Estimates only: a machine-learned model predicted what each named method would give, and no value below is a calculation or measurement. Some random noise has been added.

If estimated r2SCAN+rVV10 is used for the Cr(110)/α-cristobalite-type SiO2(111) stack with H at a coverage of 1/2 ML between the layers (remark: this method failed a lab check: a work of adhesion's change between two substrates), the resulting relaxed interfacial work of separation is 1.1 J/m².
We consider the Sn (white tin)/Si(110) heterointerface hosting an extra Au atom between lattice sites (remark: an idealized interface), for which the estimated r2SCAN segregation energy (negative when the best interface site is more stable than a site inside the semiconductor) is -3.1 eV.
Using estimated HSE06, we find that the interstitial detachment energy (cost of moving the added interstitial far from the cluster, all species neutral) for the defect in Ge (Fd-3m) made by adding an extra Hf atom between lattice sites to the vacancy-centred AlV cluster is 2.6 eV.
Within the estimated r2SCAN+rVV10 approximation, the work of separation for the Os(0001)/PdCoO2(01-12) (delafossite structure) stack with a sheet density of 2.9e14 Mg atoms per cm² between the layers (remark: this method has passed no lab check, and failed one on pairs that react) takes the value about 1.5 J/m².
Using estimated HSE06, we find that the association energy (energy released on pairing, with all species neutral) for Bi at a site normally held by Al and H at an interstitial site in adjacent positions in the AlAs (F-43m) lattice is about 0.86 eV.
The estimated HSE06 result for the pairing energy (isolated neutral defects minus neutral pair, positive if bound) of a complex of a single Mn atom replacing Te and one Al atom in place of a host Te atom at nearest-neighbour separation in monolayer MoTe2 is 1.17 eV.
The short answer is that the estimated HSE06 neutral binding energy (referenced to the two isolated neutral defects, positive if pairing is favoured) for a single O atom replacing Se immediately neighbouring P at a site normally held by Se in WSe2 (P63/mmc) is 0.38 eV.
This section concerns Ag(111) on PtCoO2(01-12) (delafossite structure) with F at a coverage of 0.42 ML trapped beneath the film (remark: this method has passed no lab check, and failed one on pairs that react), whose film-substrate work of separation (including relaxation, with the impurity remaining on the surface where it is more stable) in estimated r2SCAN+rVV10 is 1.7 J/m2.
If you need the defect-pair binding energy (all species neutral, positive for attraction) for substitutional Pt on the Si site paired with an interstitial Pd atom at nearest-neighbour distance in ZrSiO4, estimated HSE06 gives 4.8 eV.
The table lists the estimated r2SCAN relaxed work of separation (impurity left on the energetically preferred surface) for the Cr(110)-on-B-ended aluminium diboride-type ScB2(11-21) interface carrying Si at a dose of 9.5e14 cm^-2 (remark: not checked against measurements) as about 2.8 J/m2.
Based on estimated r2SCAN+rVV10, the work of separation for Sn(100) in contact with Fe2P-type Pd2Si(10-11) across an interface containing 9.4 atoms of B per square nanometre (remark: this method has passed no lab check, and failed one on pairs that react) is estimated at 1.4 J/m2.
Estimated HSE06 predicts the neutral binding energy (referenced to the two isolated neutral defects, positive if pairing is favoured) for Au at an interstitial site immediately neighbouring the Cl_i defect in germanium to be about 1.12 eV.
With exchange and correlation described by estimated r2SCAN, the relaxed work of separation (cost per unit area of detaching the film, with the impurity on the more favourable face) for Al3Sc(111) bonded to Ti-ended TiB2(0001) (aluminium diboride structure) with 13.6 atoms/nm² of Cl in between (remark: not checked against measurements) is 0.6 J/m².
Next is an extra Hf atom between lattice sites at the buried interface of W-covered Si(111) (remark: an idealized interface), where estimated r2SCAN puts the segregation energy (negative when the best interface site is more stable than a site inside the semiconductor) at -2.1 eV.
Our estimated HSE06 estimate of the association energy (energy released on pairing, with all species neutral) for P occupying one O site as a nearest neighbour of a vacancy on the O sublattice in HfZrO4 (Pc) is about 2.9 eV.
Estimated r2SCAN | a layer of Ag(001) on a substrate of HfO2(210) (polar orthorhombic hafnia structure) with 7.0 Cl atoms per square nanometre sandwiched between them (remark: not checked against measurements) | relaxed work of separation (impurity left on the energetically preferred surface) | 0.3 J/m²
The estimated HSE06 functional places the pair binding energy for an extra Ni atom between lattice sites paired with the Ag_i defect at nearest-neighbour distance in bixbyite Y2O3 (remark: all defects neutral) at about 1.1 eV.
